crystal, space group, theory, total magnetic moment per atom [μB/atom]
Au₂Zr₂As₃, P6₃/mmc, ML-r²SCAN, 0.000